crystal  symmetry  system  theory  surface energy [J/m2]
Hf4BN3  I4/mmm  (112) surface  ML-DFT (r2SCAN)  2.20
GaLa  Pnma  (100) facet  ML-RPBE  0.86
FeTaSi₂  Pbam  (010) facet  ML-DFT (r2SCAN)  2.17
Sc6PdGa2  R-3m  (10-14) surface  ML-DFT (r2SCAN)  1.38
TiZr  Amm2  (115) facet  ML-DFT (r2SCAN)  1.86
V₂CrO₂F₄  Pmn2₁  (010) facet  ML-r2SCAN+rVV10  0.98
Fe₃Zr₂Ge  R3̄m  (112̄0) facet  ML-DFT (r2SCAN)  2.23
BiTi2O5  Pbam  (110) surface  ML-DFT (r2SCAN)  0.64
In4AsP3  Amm2  (110) surface  ML-DFT (r2SCAN)  0.68
ScY₈  I4/mmm  (112) facet  ML-DFT (r2SCAN)  1.01
IrRuSbAlSeS  Pca2₁  (100) facet  ML-r2SCAN+rVV10  1.24
BaSrAlTaO6  P63/mmc  (10-12) surface  ML-DFT (r2SCAN)  1.40
RhPtSiZn  F4̄3m  (110) facet  ML-DFT (r2SCAN)  0.93
Hf₂CsN₃  P3̄m1  (101̄0) facet  ML-DFT (r2SCAN)  1.08
K₂SbTe₃  P4/nmm  (112) facet  ML-r2SCAN+rVV10  0.27
TiMg₇  Fm3̄m  (111) facet  ML-DFT (r2SCAN)  0.77